Mn2Ni2SnC3 (space group Pm) | ML-r²SCAN+rVV10 | shear modulus: 74 GPa
HfZrCo (space group I4mm, no. 107) | ML-r²SCAN | shear modulus: 63 GPa
Sr5YTe6 (space group Cmmm, no. 65) | ML-r²SCAN+rVV10 | shear modulus: 26 GPa
Y2SbGa (space group R-3m) | ML-r²SCAN+rVV10 | shear modulus: 34 GPa
La3AlVS7 (space group P6_3, no. 173) | ML-r²SCAN+rVV10 | shear modulus: 33 GPa
Ni2PtGe (space group Fm-3m) | ML-GGA-PBEsol | shear modulus: 42 GPa
RuIrS4 (space group P2_1/c, no. 14) | ML-r²SCAN+rVV10 | shear modulus: 109 GPa
L21 TmCu2In | ML-r²SCAN | shear modulus: 47 GPa